Machine-learning estimates, not calculations

Compound	Functional	Remark	Result
P63mc GaN(10-10) on R-3m NaRhO2(0001)	estimated r2SCAN+rVV10	-	work per unit area to separate the interface into two free surfaces 1.2 J/m^2
Rh2P(111) (Fm-3m)/Ti3InN(111) (Pm-3m)	estimated r2SCAN+rVV10	-	work per unit area to separate the interface into two free surfaces 3.7 J/m^2
NbN(100) (Fm-3m)/Co(100) (Fm-3m)	estimated r2SCAN+rVV10	-	work per unit area to separate the interface into two free surfaces 2.5 J/m^2
TmTl(100) (Pm-3m)/InPO4(011) (Cmcm)	estimated r2SCAN+rVV10	this method failed a lab check: work of separation	work per unit area to separate the interface into two free surfaces 3.7 J/m^2
Fm-3m Al(100) on P63/mmc Ti(0001)	estimated r2SCAN+rVV10	-	work per unit area to separate the interface into two free surfaces 3.8 J/m^2
GaO2H(100) (Pnma)/CdO(100) (Fm-3m)	estimated r2SCAN+rVV10	-	work per unit area to separate the interface into two free surfaces 0.7 J/m^2
KErTe2(10-11) (R-3m)/AlInN2(110) (Pmc21) [wurtzite (10-10)]	estimated r2SCAN+rVV10	-	work per unit area to separate the interface into two free surfaces 0.7 J/m^2
Ir3Si(110) (I4/mcm)/YSi2(11-20) (P6/mmm)	estimated r2SCAN+rVV10	-	work per unit area to separate the interface into two free surfaces 4.7 J/m^2
Fm-3m Ag(110) on R-3m Ba3As2O8(01-12)	estimated r2SCAN+rVV10	this method failed a lab check: work of separation	work per unit area to separate the interface into two free surfaces 0.6 J/m^2
Ti2GaN(0001) (P63/mmc)/Ba2Nb5O9(001) (P4/mmm)	estimated r2SCAN+rVV10	-	work per unit area to separate the interface into two free surfaces 2.5 J/m^2
Mo2N(100) (anti-anatase structure) covered by Ce(001)	estimated r2SCAN+rVV10	this method has passed no lab check, and failed one on pairs that react	reversible work per unit area to separate the interface into two free surfaces 3.2 J/m^2
YGe(001) (Cmcm)/Cu2ZnSnS4(100) (I-4)	estimated r2SCAN+rVV10	this method failed a lab check: work of separation	work per unit area to separate the interface into two free surfaces 1.5 J/m^2